Y2Hf2O5S2 (I4/mmm); ML-r²SCAN; electronic contribution to the dielectric constant from r2SCAN 4.75
monoclinic Ho$_2$SeS$_2$ (C2/c, #15); ML-r²SCAN and r²SCAN+rVV10; optical dielectric constant 6.13
tetragonal Tl$_2$CaO$_4$ (P4$_2$/ncm, #138); ML-HSE06; optical dielectric constant 4.87
monoclinic Co$_3$ZrO$_5$ (Cm, #8); ML-r²SCAN+U and HSE06; optical dielectric constant 4.51
monoclinic BaIn$_2$F$_8$ (C2/m, #12); ML-HSE06; optical dielectric constant 2.46
orthorhombic Sr$_2$InRhO$_5$ (Cmc2$_1$, #36); ML-r²SCAN; electronic contribution to the dielectric constant from r2SCAN 4.98
monoclinic ErAsS$_3$ (P2$_1$/m, #11); ML-HSE06; optical dielectric constant 7.19
trigonal BaBiSbO$_6$ (P$\bar{3}$1c, #163); ML-r²SCAN; electronic contribution to the dielectric constant from r2SCAN 3.72